Surrogate-model predictions

Task: estimate the ML-predicted r²SCAN+rVV10 result for Tl(0001) on Mg-ended MgB2(0001) (aluminium diboride structure) (remark: this method has passed no lab check, and failed one on pairs that react).
Answer: separation work 1.3 J m-2

Task: estimate the ML-predicted r²SCAN+rVV10 result for Mo(110) on top of AlN(11−20) (remark: this method failed its lab check).
Answer: separation work 2.5 J m-2

Q: What does ML-predicted r²SCAN+rVV10 give for MnAs(10-10)/TiAl(101)?
A: The ideal work of separation (W_sep) is 2.3 J m-2.

Q: What does ML-predicted r²SCAN+rVV10 give for P63/mmc V2AlC(0001) on P63/mmc BaAgSb(0001) (remark: this method failed a lab check: work of separation)?
A: The ideal work of separation (W_sep) is 0.8 J m-2.

Q: What does ML-predicted r²SCAN+rVV10 give for ScGe(010)/NbP(001)?
A: The ideal work of separation (W_sep) is 2.9 J m-2.

Q: What does ML-predicted r²SCAN+rVV10 give for Zr(0001)/Si(111) (remark: this method failed a lab check: work of separation)?
A: The ideal work of separation (W_sep) is 3.6 J m-2.

Task: estimate the ML-predicted r²SCAN+rVV10 result for PtCoO2(01-12)/AlN(10-10) (remark: this method failed a lab check: work of separation).
Answer: ideal work of separation (W_sep) 1.9 J m-2

Q: What does ML-predicted r²SCAN+rVV10 give for Pm-3m LaB6(111) on Fm-3m Tl2PtCl6(111) (remark: this method failed a lab check: work of separation)?
A: The ideal work of separation (W_sep) is 0.6 J m-2.

Q: What does ML-predicted r²SCAN+rVV10 give for MgSc2S4(100)/BaO2(001)?
A: The ideal work of separation (W_sep) is 0.6 J m-2.

Task: estimate the ML-predicted r²SCAN+rVV10 result for Pm-3m Fe4N(110) on P42/mnm MoO2(101).
Answer: ideal work of separation (W_sep) 2.3 J m-2

Q: What does ML-predicted r²SCAN+rVV10 give for FeNi3(111)/LaB6(111)?
A: The ideal work of separation (W_sep) is 2.9 J m-2.

Task: estimate the ML-predicted r²SCAN+rVV10 result for MgGeP2(100)/ZnGa2O4(111).
Answer: ideal work of separation (W_sep) 2.3 J m-2